Estimates, from a fitted model

Columns: ML-estimated band gap energy [eV]; ML-estimated static dielectric constant ε(0)
N0.1O1.9: 3.2 4.68
Ga5Hg4CsTe12: 1.3 14.2
P-1 Rb6Cr10O33: 2.0 6.6
ordered CuSe0.5S1.5: 1.2 11.6
Cu0.55Ag0.32Na0.08InTe2: 0.9 12.7
CoBr3O9 (No. 173): 2.9 6.7
AlN0.9C0.1: 5.4 9.4
Ba2Na2B4O9: 5.0 8.0
GaAs0.9N0.1: 1.1 13.5
Sb2P2S7: 2.3 23.0
ZnTaO3: 3.0 25.8
Li0.9Cs0.1Br: 7.2 11.5
CsCd0.97Zn0.03InTe3: 1.8 9.8
N2H8RbCo0.04Al0.96F6: 5.5 4.69
Bi2Gd0.8La0.2O4Cl: 2.3 22.4
Cu0.5GePb1.75S3.84Se0.16: 1.6 33.6
CuF1.8Br0.2: 2.9 5.6
Ni0.95Mn0.05H2O2: 3.2 8.9
SbAg(TeSe3)2: 1.1 32.9
CaPSe: 1.6 13.3
Li2ZnGeSe3.9Te0.1: 2.0 8.8
Cl5P: 3.7 4.28
Ge0.94Si0.06S (No. 62): 1.7 18.6
Hf2SmCsTe6: 0.54 21.6
Ag0.5Cu1.5ZnSnS4: 1.5 10.5
CaCe1.96Tb0.04Se4: 1.8 17.8
Ca1.6Mg2.4CdTe4Se (No. 44): 2.3 13.3
Ba3ScRhO6: 2.5 15.4
MnHfSe3: 1.2 21.0
GeTe0.31Se0.69: 0.70 63
GeAlCrSe4: 1.1 19.1
La2YbClO4: 3.4 18.2